MnCo4Ga5 [R-3m]; ML-r²SCAN; shear modulus 70 GPa
Y3O2S3 [P-1], (1-11) surface; ML-r2SCAN+rVV10; surface energy 0.86 J/m2